According to ML-r2SCAN+U, BaCo(CO3)F2 (P63) has an effective mass (holes) of 20.5 m₀.
At the ML-DFT (r2SCAN) level, K3GdSb2O6 (P-3m1) (at 300 kelvin) shows an isotope-pure lattice thermal conductivity (LTC) of 2.16 W m⁻¹ K⁻¹.
At the ML-DFT (r2SCAN) level, the (101) face of vanadium niobium sulfide (VNbS4) (Cmmm) shows an electron work function of 5.68 eV.
According to ML-hybrid DFT (HSE06), zinc tin oxide (ZnSn2O5) (Cmc21) has an estimated bandgap energy of 2.72 eV.
According to ML-DFT (r2SCAN), bismuth indium oxide (BiInO3) (Pnma) has an effective mass (holes) of 2.21 m₀.
At the ML-DFT (r2SCAN) level, Bi3ScO6 (P21/c) shows an electronic part of the relative permittivity (εel) of 6.37.
At the ML-DFT (r2SCAN) level, calcium lanthanum palladium nitride (Ca6La2Pd3N) (Cmmm) shows an electrical resistivity at 300 K of 69 μΩ·cm.
At the ML-hybrid DFT (HSE06) level, Ca3Te2S (P-3m1) shows an electronic part of the relative permittivity (εel) of 5.42.
According to ML-DFT (r2SCAN), C6H12N4OS (P-1) (remark: without LO-TO splitting) has a top zone-centre optical mode of 3301 1/cm.
At the ML-r2SCAN with HSE06 band edges level, InGaAs2(001) with a TaV2 overlayer (remark: this method failed a lab check) shows an n-type barrier height of 0.00 eV.
At the ML-r2SCAN+rVV10 with HSE06 band edges level, trigonal ZrTe2(0001) deposited on orthorhombic Zr3N4(101) (remark: this method failed a lab check) shows an n-type barrier height of 1.36 eV.
According to ML-DFT-PBEsol, TaV16B32W7 (Imm2) has an elastic shear modulus of 241 GPa.
At the ML-DFT (r2SCAN) level, zinc gallium sulfide (ZnGa2S4) (I-4) shows an ε_elec from r2SCAN of 5.42.
At the ML-r2SCAN+rVV10 level, the (101) face of cesium nickel arsenide (CsNiAs) (P4/nmm) shows a surface energy of 0.34 J/m^2.
According to ML-DFT (r2SCAN), a neutral V_N center in hafnium tantalum nitride (Hf3TaN4) (R-3m) (N-rich growth conditions) has a defect formation enthalpy ΔHf of 2.16 eV.
At the ML-hybrid DFT (HSE06) level, potassium thallium palladium bromide (KTlPdBr4) (Pmmm) shows an estimated bandgap energy of 2.24 eV.